According to ML-DFT (r2SCAN), W2Fe6C (Pmmm) has an intraband plasma frequency of 3.28 eV.
At the ML-DFT (r2SCAN) level, Zn8Ni26N9 (Amm2, No. 38) shows an intraband plasma frequency of 2.03 eV.
At the ML-DFT (r2SCAN) level, Ir4Ni3Co6Mg9Sr18 (Cmcm, No. 63) shows an intraband plasma frequency of 1.51 eV.
According to ML-DFT (r2SCAN), Ni2Rh3W4 (C2/m) has an intraband plasma frequency of 4.12 eV.